- Cu₂Ca₅N₄ (space group #130): ML-r²SCAN distance to the next valence band 0.001 eV
- AgY₂LiS₄ (space group #10): ML-r²SCAN distance to the next valence band 0.156 eV